Within ML-r2SCAN, amorphous Hf49Si32Zr19 oxynitride with 20% N (remark: a learned potential made the glass) is found to have a static dielectric constant of 15.7.
Within ML-r2SCAN, glassy arsenic-nitrogen (83 at.% As and 17 at.% N, 2.577 g/cm3) (remark: a learned potential made the glass) is found to have a static dielectric constant of 18.2.